Estimates for ideal, clean interfaces

{"compound": "silver (100)/Nb3B4 (001) interface", "method": "surrogate r2SCAN+rVV10", "work of separation [J/m²]": 2.71}